Calculated results with some random noise added

{"compound": "low quartz (SiO2)", "system": "N on O's site next to interstitial Cu", "method": "approximate HSE06", "+2/+1 transition level relative to the CBM (downward) [eV]": 6.32}
{"compound": "monoclinic HfO2", "space_group": "P21/c", "system": "nearest-neighbor pair of Mg replacing a Hf atom and a Ba_Hf substitution", "method": "approximate HSE06", "remark": "the host may rearrange around Ba_Hf–Mg_Hf(0); the host may rearrange around Ba_Hf–Mg_Hf(-2)", "depth of the 0/-2 level below the CBM [eV]": 4.62}